Approximate values from a learned model for known or invented materials (not simulated directly).

With ML-r²SCAN+rVV10, we obtain for Tl(ClO3)3 (space group R-3) an energy offset between the first and second valence bands of 0.004 eV.
Calculations on SnCr7S7I2F7 (space group P2_1/c) with ML-r²SCAN+rVV10 yield an energy offset between the first and second valence bands of 0.090 eV.
Calculations on SrSO4 (space group P2_1/c) with ML-r2SCAN meta-GGA yield an energy offset between the first and second valence bands of 0.001 eV.
Calculations on NbMg3O5 (space group P321) with ML-r2SCAN meta-GGA yield an energy offset between the first and second valence bands of 0.042 eV.